Estimated by a model fitted to DFT

Within estimated r2SCAN+rVV10, tetragonal AlInAs<sub>2</sub> (100) [zincblende (110)] covered by hexagonal Hf<sub>2</sub>S (10-10) (remark: this method failed a lab check: work of separation) is found to have a work of separation of 1.4 J/m².

perovskite Ti<sub>3</sub>AlN (110) covered by tetragonal ZrAl<sub>3</sub> (001) was studied in estimated r2SCAN+rVV10, where its work of separation equals 3.3 J/m².

Within estimated r2SCAN+rVV10, zircon-type HfSiO<sub>4</sub> (101) covered by hexagonal CuS (0001) (remark: this method failed a lab check: work of separation) is found to have a work of separation of 0.9 J/m².

P6/mmm AlB2(10-11) on F-43m GaSb(111)A was studied in estimated r2SCAN+rVV10 (remark: this method failed a lab check: work of separation), where its work of separation equals 1.1 J/m².

Within estimated r2SCAN+rVV10, Fm-3m YB12(100) on Fd-3m LaNi2(110) is found to have a work of separation of 3.3 J/m².

MAX-phase Ti<sub>2</sub>AlN (10-10) covered by monoclinic Pt<sub>6</sub>Si<sub>5</sub> (001) was studied in estimated r2SCAN+rVV10, where its work of separation equals 2.8 J/m².

Within estimated r2SCAN+rVV10, P63/mmc Tb(0001) on P-3m1 SrMg2N2(10-11) (remark: this method failed a lab check: work of separation) is found to have a work of separation of 1.6 J/m².

Within estimated r2SCAN+rVV10, hexagonal Tc (10-11) covered by orthorhombic ScSi (111) is found to have a work of separation of 4.6 J/m².

Within estimated r2SCAN+rVV10, Cu(111) on LaInO3(100) (orthorhombic perovskite structure) (remark: this method failed a lab check: a work of adhesion's change between two substrates) is found to have a work of separation of 1.3 J/m².

Al (001) in contact with N-terminated Ta<sub>2</sub>N (−12−11) (ε-Fe2N structure) was studied in estimated r2SCAN+rVV10 (remark: this method has passed no lab check, and failed one on pairs that react), where its work of separation equals 2.7 J/m².

Within estimated r2SCAN+rVV10, rhombohedral LaAlO<sub>3</sub> (10-14) covered by cubic CdTe (110) is found to have a work of separation of 0.5 J/m².

Within estimated r2SCAN+rVV10, monoclinic YTaO<sub>4</sub> (001) covered by monoclinic AlGa<sub>3</sub>N<sub>4</sub> (010) [wurtzite (11-20)] is found to have a work of separation of 2.6 J/m².

Within estimated r2SCAN+rVV10, rock-salt InTe (111) covered by cubic NbN (100) is found to have a work of separation of 1.1 J/m².

anti-Ruddlesden-Popper Ca<sub>4</sub>P<sub>2</sub>O (001) covered by NaTl-type LiGa (111) was studied in estimated r2SCAN+rVV10 (remark: this method failed a lab check: work of separation), where its work of separation equals 0.9 J/m².

Cr(110) on V2C(111) (ζ-Fe2N structure) was studied in estimated r2SCAN+rVV10 (remark: this method has passed no lab check, and failed one on pairs that react), where its work of separation equals 3.6 J/m².

Within estimated r2SCAN+rVV10, TiN (001) in contact with CdF<sub>2</sub> (111) (fluorite structure) (remark: this method failed a lab check: a work of adhesion's change between two substrates) is found to have a work of separation of 1.1 J/m².

monoclinic Ni<sub>5</sub>Ge<sub>3</sub> (110) covered by monoclinic NbSe<sub>3</sub> (10-1) was studied in estimated r2SCAN+rVV10, where its work of separation equals 1 J/m².

D8m V<sub>5</sub>Si<sub>3</sub> (100) covered by fcc Pd (111) was studied in estimated r2SCAN+rVV10, where its work of separation equals 4.9 J/m².

Within estimated r2SCAN+rVV10, P63/mmc Nb2GaC(0001) on Pm-3m RuAl(100) is found to have a work of separation of 6.1 J/m².